Calculated results with some random noise added

According to approximate hybrid DFT (HSE06), the (Cl_O–F_O) defect complex in alpha-aluminium oxide in R-3c has an E_bind for Cl_O⁺ + F_O⁻ -> (Cl_O-F_O)⁰ (energy released on pairing) of 1.06 eV.

At the approximate hybrid DFT (HSE06) level, the (Sr_Hf–H_i) defect complex in ferroelectric orthorhombic hafnium dioxide shows an E_bind for Sr_Hf²⁻ + H_i⁻ -> (Sr_Hf-H_i)³⁻ (energy released on pairing) of 0.13 eV.